Estimates for ideal, clean interfaces

We ran ML-r2SCAN+rVV10 on TaN-terminated Ta$_{2}$N($\bar{1}$2$\bar{1}$1) covered by Pb(001) (remark: this method has passed no lab check, and failed one on pairs that react) and found that its reversible work per unit area to separate the interface into two free surfaces is 1.83 J/m^2.
When Pm-3m NiAl(110) on P63/mmc Cr2AlC(10-10) is calculated with ML-r2SCAN+rVV10, the work per unit area to separate the interface into two free surfaces is 2.36 J/m^2.
We ran ML-r2SCAN+rVV10 on TiAl-terminated Ti$_{3}$AlC(001) covered by Pt$_{3}$Sn(111) (remark: this method has passed no lab check, and failed one on pairs that react) and found that its reversible work per unit area to separate the interface into two free surfaces is 3.94 J/m^2.
When Pm-3m LaZn(110) on Cmcm YGe(001) is calculated with ML-r2SCAN+rVV10, the work per unit area to separate the interface into two free surfaces is 1.92 J/m^2.
We ran ML-r2SCAN+rVV10 on TaSb$_{2}$(001) [C2/m] on Pt$_{6}$Si$_{5}$(001) [P2$_{1}$/m] and found that its work per unit area to separate the interface into two free surfaces is 3.13 J/m^2.
When CaMoO$_{4}$(112) covered by W(110) is calculated with ML-r2SCAN+rVV10 (remark: this method failed a lab check: a work of adhesion's change between two substrates), the reversible work per unit area to separate the interface into two free surfaces is 1.31 J/m^2.
We ran ML-r2SCAN+rVV10 on Pnma Ni3B(001) on Fddd InOF(100) (remark: this method failed a lab check: work of separation) and found that its work per unit area to separate the interface into two free surfaces is 2.25 J/m^2.
When In(001) [I4/mmm] on MoS$_{2}$(0001) [R3m] is calculated with ML-r2SCAN+rVV10 (remark: this method failed a lab check: work of separation), the work per unit area to separate the interface into two free surfaces is 0.39 J/m^2.
We ran ML-r2SCAN+rVV10 on Pbcn FeAl3Si2(100) on Im-3m Cs(100) and found that its work per unit area to separate the interface into two free surfaces is 0.9 J/m^2.
We ran ML-r2SCAN+rVV10 on Ni$_{2}$Si(100) [Pnma] on Ir$_{2}$P(110) [Fm$\bar{3}$m] and found that its work per unit area to separate the interface into two free surfaces is 3.57 J/m^2.
When V$_{2}$AlC(0001) [P6$_{3}$/mmc] on TaB(111) [Cmcm] is calculated with ML-r2SCAN+rVV10, the work per unit area to separate the interface into two free surfaces is 5.26 J/m^2.
When Pt$_{2}$Te$_{3}$(0001) [R$\bar{3}$m] on KPrO$_{2}$(0001) [R$\bar{3}$m] is calculated with ML-r2SCAN+rVV10 (remark: this method failed a lab check: work of separation), the work per unit area to separate the interface into two free surfaces is 0.34 J/m^2.
When LaZn(110) [Pm$\bar{3}$m] on RbN$_{3}$(001) [I4/mcm] is calculated with ML-r2SCAN+rVV10 (remark: this method failed a lab check: work of separation), the work per unit area to separate the interface into two free surfaces is 0.71 J/m^2.
When Fd-3m LaNi2(110) on R-3m LiPb(11-20) is calculated with ML-r2SCAN+rVV10, the work per unit area to separate the interface into two free surfaces is 1.62 J/m^2.
We ran ML-r2SCAN+rVV10 on Pd(100) [Fm$\bar{3}$m] on Al$_{5}$C$_{3}$N(0001) [P6$_{3}$/mmc] (remark: this method failed a lab check: work of separation) and found that its work per unit area to separate the interface into two free surfaces is 2.7 J/m^2.
We ran ML-r2SCAN+rVV10 on HfO$_{2}$(110) [Fm$\bar{3}$m] on Sr$_{2}$Nb$_{2}$O$_{7}$(010) [Cmc2$_{1}$] and found that its work per unit area to separate the interface into two free surfaces is 1.17 J/m^2.